{"formula": "GaVSe3", "sg": "Pnma", "xc": "ML-r2SCAN+rVV10", "E_f [eV atom⁻¹]": -0.80}
{"formula": "MgRh2 intermetallic", "sg": "Imma, orthorhombic", "xc": "ML-r2SCAN+rVV10", "bulk modulus K [GPa]": 168}